Estimated by a model fitted to DFT

When C on Ga's site next to interstitial Fe in wurtzite GaN [P63mc] is calculated with ML-predicted HSE06 (remark: shallow levels aren't counted), the transition level above valence band (+1/0) is 3.12 eV.